ML-RPBE gives a (1 0 0)-oriented surface of Zr2SeO (space group Fd-3m, #227) an adsorption energy of H by RPBE of -0.52 eV.

ML-BEEF-vdW, on RPBE's structures gives a (1 0 0)-oriented surface of MoP4 (space group P1, #1) an adsorption energy of H by BEEF-vdW of -0.23 eV.

an ML model of the study of adsorption in HSE06 (starting from r²SCAN's structures) predicts that a (1 0 0)-oriented surface of Pb4MgS5 (space group I4/m, #87) has an adsorption energy of S by HSE06 of 0.84 eV.

ML-r2SCAN predicts that a (1 1 -1)-oriented surface of FeCoP4 (space group P2/m, #10) has an adsorption energy of H by r2SCAN of -0.46 eV.

an ML model of the study of adsorption in HSE06+D4 (starting from r²SCAN's structures) predicts that a (1 0 0)-oriented surface of Y5Sc5Fe8P20 (space group Amm2, #38) has an adsorption energy of NH3 by HSE06+D4 of -1.40 eV.

ML-r2SCAN gives the (110) surface of Ni27AlSi26 (space group Pm-3m) an adsorption energy of OH by r2SCAN of -0.78 eV.

an ML model of the study of adsorption in HSE06+D4 (starting from r²SCAN's structures) predicts that a (0001)-oriented surface of KHf3N4 (space group R-3m, #166) has an adsorption energy of CO by HSE06+D4 of -0.74 eV.

an ML model of the study of adsorption in HSE06 (starting from r²SCAN+rVV10's structures) predicts that a (1 0 0)-oriented surface of Bi2TeSe4 (space group I4/m, #87) has an adsorption energy of CO by HSE06 of -0.06 eV.